crystal & symmetry & method & cohesive energy with SOC [eV per atom] \\
\hline
Ca5Co2Bi & I4/mcm & ML-r²SCAN & 2.96 \\
ScTiV12Ge12 & C2/m & ML-r²SCAN & 4.66 \\